Wherever a method is named below, the value is a machine-learned estimate of what it would give, not a calculation or measurement. Some random noise has been added.

Result for Mg on the Si sublattice at the interface between LaGe and Si(110) (remark: an idealized interface), estimated r2SCAN level, segregation energy (energy change on moving the dopant from inside the semiconductor to its most stable interface site): -3.1 eV.
Evaluating the segregation energy (dopant energy at the best interface site minus that inside the semiconductor) for an interstitial W atom at the plane of contact between VPt3 and SiGe(001) (remark: an idealized interface) with estimated r2SCAN gives -2.93 eV.
If estimated r2SCAN is used for substitutional Ge at the boundary between Si(001) and a film of HfGe (FeB type) (remark: an idealized interface), the resulting interfacial dopant segregation energy is about -0.3 eV.
Turning to TiAl2 on Si(110) with the Zn-on-Si substitution at the interface (remark: an idealized interface), the estimated r2SCAN bulk-to-interface transfer energy (dopant energy at the best interface site minus that in the semiconductor) amounts to -1.65 eV.
At the estimated r2SCAN level, the dopant segregation energy for an interface between Ru2Si and Ge(110) containing Mg substituting for Ge (remark: an idealized interface) is -1.5 eV.
The short answer is that the estimated r2SCAN interfacial segregation energy for an extra B atom between lattice sites at the amorphous Al2Si2O7/Ge(001) interface (remark: an idealized interface; a learned potential made the glass) is -5.15 eV.
This section concerns the Rh (fcc)/SiGe(001) heterointerface hosting B at a site normally held by Si (remark: an idealized interface), whose segregation energy (dopant energy at the best interface site minus that inside the semiconductor) in estimated r2SCAN is about -0.3 eV.
Evaluating the dopant segregation energy for the vanadium interstitial at the interface of Si(110) with an overlayer of MoNi3 (remark: an idealized interface) with estimated r2SCAN gives -2.3 eV.
Going by estimated r2SCAN, the interfacial segregation energy for interstitial Ta at the interface that Si(110) forms with VSi2 (remark: an idealized interface) should be -1.6 eV.
For one Ge atom in place of a host Si atom located at the Si(001)/amorphous Ta0.7Ga0.3O2.2 boundary (remark: an idealized interface; a learned potential made the glass), the estimated r2SCAN bulk-to-interface segregation energy is -0.3 eV.
